Estimates, from a fitted model

Columns: ML-estimated formation energy [eV/atom]; ML-estimated volume per atom [Å^3]; ML-estimated highest phonon frequency [wavenumbers]; ML-estimated thermal conductivity [W/m·K]; ML-estimated Debye temperature [K]
TiAlMn2 is -0.39, 14.2, 351, 17, 498
NH4Ga(TeO4)2 is -1.13, 11.5, 2168, 1.1, 298
Sb0.97O0.03 is -0.05, 30, 200, 12, 200
CsIBr2 is -1.17, 39, 189, 0.41, 103
KSbS3 is -0.66, 27, 391, 1.2, 192
YBrO is -3.31, 20, 528, 3.9, 261
Ni2Ga is -0.36, 11.6, 280, 27, 364
Cu4O7 is -0.40, 10.2, 666, 16, 456
CdHBrO is -1.17, 16.2, 1903, 1.7, 217
Bi3.79S2.6Se0.4 is -0.27, 28, 239, 0.67, 164
Ga2TeBr8 is -0.81, 34, 293, 0.65, 124
Mn2Si is -0.33, 11.9, 417, 9, 554
Gd2SSe2 (#164) is -2.26, 25, 260, 1.8, 238
NaLaP4O12 is -2.79, 13.2, 1231, 2.3, 437
HoBrO is -3.29, 19.9, 517, 3.4, 234
Dy2Pb2O7 is -2.34, 13.6, 672, 1.6, 374
Ni2SO5 is -1.45, 10.9, 1172, 5.3, 507
P21/c SrLi2H4 is -0.51, 11.2, 1181, 3.6, 544
Ba4O3 is -2.39, 29, 308, 2.3, 174
DyHg3 is -0.45, 23, 125, 22, 144
BaAs3 is -0.71, 28, 262, 1.1, 211
MgCl3 is -1.75, 23, 377, 2.4, 252
Ir0.3O3Sb1.7 is -1.35, 15.6, 705, 2.5, 249
Cs2Ti6S13 is -1.53, 23, 449, 0.9, 269